ML-r²SCAN gives Y3RhIr2Ge2Sn (P3) an rms band velocity at the Fermi level of 3.97 ×10⁵ m/s.
ML-r²SCAN gives cubic V4AuC3 (Pm-3m) an rms band velocity at the Fermi level of 2.85 ×10⁵ m/s.
ML-r²SCAN predicts that cubic Sc6Cu23Si (Fm-3m) has an rms band velocity at the Fermi level of 3.47 ×10⁵ m/s.
ML-r²SCAN gives tetragonal Rh5Zn2AuB2 (P4/mbm) an rms band velocity at the Fermi level of 4.77 ×10⁵ m/s.
ML-r²SCAN gives Na3Ta8Co9O20 (C2) an rms band velocity at the Fermi level of 1.81 ×10⁵ m/s.
ML-r²SCAN gives SrAg3Zn2 (Cmcm) an rms band velocity at the Fermi level of 6.38 ×10⁵ m/s.
ML-r²SCAN predicts that hexagonal Y3Th3C2SeS (P-6m2) has an rms band velocity at the Fermi level of 2.90 ×10⁵ m/s.
ML-r²SCAN predicts that tetragonal HoRh2B2P (I4/mmm) has an rms band velocity at the Fermi level of 6.37 ×10⁵ m/s.